Crystal, Method, Remark, Interface separation energy [J/m2]
AgMg(110) in contact with Ta2O5(100) (B-type pentoxide structure), ML-r2SCAN+rVV10, this method failed a lab check, 1.03
NiAl(110) in contact with VN(110) (rock salt structure), ML-r2SCAN+rVV10, this method failed a lab check, 3.03
TiAl(101) in contact with Mo-terminated SrMoO3(001) (cubic perovskite structure), ML-r2SCAN+rVV10, this method failed a lab check, 2.82
Os(0001) in contact with W2C(101) (ζ-Fe2N structure), ML-r2SCAN+rVV10, this method failed a lab check, 4.76